Estimates, from a fitted model

Columns: ML-estimated fundamental gap [eV]; ML-estimated static permittivity; ML-estimated Debye temperature θ_D [kelvins]; ML-estimated volume per atom [Å³/atom]
SnLiAl is 0.56, 20, 370, 21.7
As₁.₅P₀.₅S₃ is 2.6, 10, 190, 24.4
K₇IN₂ is 1.3, 9, 200, 32.0
Ba11Zr10O31 is 4.8, 46, 540, 14.87
BiY₇S₁₂ is 1.9, 22, 310, 22.5
CdSnS₂ is 1.7, 29, 210, 23.2
Sm₂GeS₅ is 2.3, 16, 290, 21.9
K₁.₉₆Tl₀.₀₄PdBr₄ is 1.7, 5.5, 150, 34.0
GaCdInSe₄ is 2.1, 10, 200, 26.9
AgCs₃TeS₉ is 2.2, 8, 160, 30.1
LiNb0.4Ta0.6O3 is 4.1, 42, 500, 10.55
Cs3NaNb4P2O17 is 3.7, 25, 370, 15.47
CdTe₀.₀₈S₀.₉₂ is 2.2, 9, 210, 25.6
Sr₀.₉₈Ba₀.₀₂Cu₂O₂ is 3.3, 13, 290, 14.87
Cs₀.₉₂Rb₀.₀₈ReO₄ is 4.6, 5.4, 160, 20.7
Si5Ag4O12 is 3.8, 6.6, 340, 13.50
Sr0.9Hg2.1WO6 is 3.0, 19, 240, 14.64
CsI₁.₆PbBr₁.₄ is 2.1, 19, 110, 42.5
Fd3̄m Si₀.₉₄Se₀.₀₆ is 1.1, 12, 540, 20.6
CsZn₀.₀₆W₁.₉₄O₆ is 3.0, 25, 290, 15.58
P63mc Cd7HgTe8 is 1.1, 11, 150, 33.6
ZnSb₂MnO₇ is 2.5, 13, 460, 11.56
P₂S₅ is 3.1, 6.1, 210, 25.2
Fe₂BAs₃O₁₂ is 3.1, 9, 430, 12.18